Machine-learning estimates, not calculations

Q: What does estimated r2SCAN+rVV10 give for Im-3m Fe(110) on Pm-3m Ni3Ge(111)?
A: The interfacial work of separation is 4.1 J/m².

Q: What does estimated r2SCAN+rVV10 give for Os(0001) on CaMoO4(001) (scheelite structure) (remark: this method failed a lab check: a work of adhesion's change between two substrates)?
A: The interfacial work of separation is 1 J/m².

Q: What does estimated r2SCAN+rVV10 give for Al(001) deposited on W-terminated WC(0001) (remark: this method has passed no lab check, and failed one on pairs that react)?
A: The interfacial work of separation is 4.2 J/m².

Task: estimate the estimated r2SCAN+rVV10 result for a film of orthorhombic IrSi(101) on monoclinic AsS2(100) (remark: this method failed a lab check: work of separation).
Answer: interfacial work of separation 1.5 J/m²

Task: estimate the estimated r2SCAN+rVV10 result for Sr(001) deposited on ZnO(10−10) (remark: this method failed a lab check: a work of adhesion's change between two substrates).
Answer: interfacial work of separation 1.4 J/m²

Task: estimate the estimated r2SCAN+rVV10 result for a film of orthorhombic Ru5Si3(010) on orthorhombic SrCO3(101) (remark: this method failed a lab check: work of separation).
Answer: interfacial work of separation 0.7 J/m²

Task: estimate the estimated r2SCAN+rVV10 result for CuZn(110) on MgB-ended MgB2(10−14) (aluminium diboride structure) (remark: this method has passed no lab check, and failed one on pairs that react).
Answer: interfacial work of separation 2.2 J/m²

Task: estimate the estimated r2SCAN+rVV10 result for a film of hexagonal Nb2GaC(0001) on orthorhombic CdP2(110) (remark: this method failed a lab check: work of separation).
Answer: interfacial work of separation 2.9 J/m²

Q: What does estimated r2SCAN+rVV10 give for a film of tetragonal Mo2B(101) on tetragonal CuGaSe2(101) (remark: this method failed a lab check: work of separation)?
A: The interfacial work of separation is 2.4 J/m².

Q: What does estimated r2SCAN+rVV10 give for Ca(001) on B-ended ScB2(11−21) (aluminium diboride structure) (remark: this method has passed no lab check, and failed one on pairs that react)?
A: The interfacial work of separation is 2.6 J/m².

Task: estimate the estimated r2SCAN+rVV10 result for a film of cubic Ti3AlC(100) on hexagonal LaSeF(10-10) (remark: this method failed a lab check: work of separation).
Answer: interfacial work of separation 1 J/m²

Q: What does estimated r2SCAN+rVV10 give for a film of cubic ScPd3(110) on orthorhombic MoO3(100) (remark: this method failed a lab check: work of separation)?
A: The interfacial work of separation is 2.2 J/m².

Task: estimate the estimated r2SCAN+rVV10 result for Na(110) deposited on Sn-terminated CaSnO3(010) (remark: this method failed a lab check: a work of adhesion's change between two substrates).
Answer: interfacial work of separation 1.8 J/m²

Q: What does estimated r2SCAN+rVV10 give for a film of cubic CoSi2(111) on tetragonal Nb3B2(110)?
A: The interfacial work of separation is 4.1 J/m².

Task: estimate the estimated r2SCAN+rVV10 result for a film of cubic Cr3Si(110) on orthorhombic ScSi(111).
Answer: interfacial work of separation 4.1 J/m²

Task: estimate the estimated r2SCAN+rVV10 result for a film of cubic Li(111) on trigonal Pr2O3(0001) (remark: this method failed a lab check: work of separation).
Answer: interfacial work of separation 1 J/m²

Task: estimate the estimated r2SCAN+rVV10 result for a film of tetragonal TiSb2(101) on rhombohedral NaTmS2(10-14) (remark: this method failed a lab check: work of separation).
Answer: interfacial work of separation 0.7 J/m²

Q: What does estimated r2SCAN+rVV10 give for P-3m1 NiTe2(0001) on Pm-3m ZrRu(110)?
A: The interfacial work of separation is 2.4 J/m².

Q: What does estimated r2SCAN+rVV10 give for Immm CsS(010) on P-3m1 MgBr2(0001)?
A: The interfacial work of separation is 0.2 J/m².

Q: What does estimated r2SCAN+rVV10 give for Al3Sc(111) deposited on NiGe(011) (remark: this method has passed no lab check, and failed one on pairs that react)?
A: The interfacial work of separation is 2.4 J/m².

Q: What does estimated r2SCAN+rVV10 give for a film of hexagonal Os(0001) on cubic ScB12(110)?
A: The interfacial work of separation is 4.9 J/m².

Task: estimate the estimated r2SCAN+rVV10 result for a film of tetragonal NbAs(101) on cubic AuZn(111).
Answer: interfacial work of separation 2 J/m²

Task: estimate the estimated r2SCAN+rVV10 result for a film of hexagonal Ti5Si3(10-10) on cubic BaSnO3(110) (remark: this method failed a lab check: work of separation).
Answer: interfacial work of separation 4.3 J/m²

Q: What does estimated r2SCAN+rVV10 give for a film of cubic NdB6(111) on rhombohedral PtTe(0001)?
A: The interfacial work of separation is 0.7 J/m².